Calculated results with some random noise added

approximate HSE06 run on α-quartz SiO2 (P3221), Sn on Si's site next to interstitial H finished: transition level above valence band (0/-1) = 4.7 eV
approximate HSE06 run on zinc-blende InP (F4̄3m, cubic), diffusion of interstitial silicon, q = +2 finished: migration barrier (in all three dimensions) = 1.59 eV